Machine-learning estimates, not calculations

According to ML-predicted r2SCAN+rVV10, C2 Ni5Ge3(100) on P42/mnm IrO2(100) has a work of separation of 2.75 J/m2.
According to ML-predicted r2SCAN+rVV10, TmAu(100) on top of Cu(100) has a work of separation of 3.06 J/m2.
According to ML-predicted r2SCAN+rVV10, Ho(10-10) on top of V₃Sb(100) has a work of separation of 3.06 J/m2.
At the ML-predicted r2SCAN+rVV10 level, CdAs₂O₆(10-10) on top of RbAlF₄(001) shows a work of separation of 0.41 J/m2.
According to ML-predicted r2SCAN+rVV10, Pt3Sn(111) on B-ended ScB2(11−21) (aluminium diboride structure) (remark: this method has passed no lab check, and failed one on pairs that react) has a work of separation of 3.8 J/m2.
According to ML-predicted r2SCAN+rVV10, R3m GeTe(11-20) on Fm-3m Xe(110) has a work of separation of 0.19 J/m2.
According to ML-predicted r2SCAN+rVV10, Fm-3m Li3Sb(100) on P42/mnm TiO2(100) has a work of separation of 1.3 J/m2.
At the ML-predicted r2SCAN+rVV10 level, FeP₂(010) on top of InP(110) shows a work of separation of 1.07 J/m2.
At the ML-predicted r2SCAN+rVV10 level, R-3m RbTbSe2(10-14) on R-3m Ca2PI(10-14) shows a work of separation of 0.92 J/m2.
At the ML-predicted r2SCAN+rVV10 level, Co₂MnSi(111) on top of Ag₃PSe₄(010) (remark: this method failed a lab check: work of separation) shows a work of separation of 2.19 J/m2.
According to ML-predicted r2SCAN+rVV10, hexagonal La(0001) on top of YCo₅(0001) has a work of separation of 3.57 J/m2.
At the ML-predicted r2SCAN+rVV10 level, Pm-3m HoHg(110) on F-43m InP(110) (remark: this method failed a lab check: work of separation) shows a work of separation of 1.73 J/m2.
According to ML-predicted r2SCAN+rVV10, MgGeP₂(110) on top of cubic GaN(110) has a work of separation of 1.42 J/m2.
At the ML-predicted r2SCAN+rVV10 level, Nb₃B₄(001) on top of trigonal Pr₂O₃(0001) (remark: this method failed a lab check: work of separation) shows a work of separation of 2.1 J/m2.
At the ML-predicted r2SCAN+rVV10 level, BaAg₅(0001) on top of Co₂FeAl(110) shows a work of separation of 2.46 J/m2.
At the ML-predicted r2SCAN+rVV10 level, Hf₅Ge₃(0001) on top of Co₂MnSi(111) shows a work of separation of 4.26 J/m2.
At the ML-predicted r2SCAN+rVV10 level, AgInS₂(101) on top of HfSiO₄(100) shows a work of separation of 0.48 J/m2.
At the ML-predicted r2SCAN+rVV10 level, Pm-3m NiAl(110) on P-6m2 MoP(0001) shows a work of separation of 4.34 J/m2.
At the ML-predicted r2SCAN+rVV10 level, tetragonal MoO₂(001) on top of Ta₄N₅(001) shows a work of separation of 2.67 J/m2.
According to ML-predicted r2SCAN+rVV10, Mg-terminated cubic perovskite-type KMgF₃(001) covered by In(101) (remark: this method failed a lab check: a work of adhesion's change between two substrates) has a work of separation of 0.31 J/m2.
According to ML-predicted r2SCAN+rVV10, Al(110) on top of SrGa₄O₇(110) (remark: this method failed a lab check: work of separation) has a work of separation of 1.92 J/m2.
According to ML-predicted r2SCAN+rVV10, YMg(100) on top of Hf₂Si(211) has a work of separation of 2.48 J/m2.
According to ML-predicted r2SCAN+rVV10, Pa(101) on top of YZn(110) has a work of separation of 2.68 J/m2.
According to ML-predicted r2SCAN+rVV10, Rh(111) on top of cubic La(100) has a work of separation of 4.13 J/m2.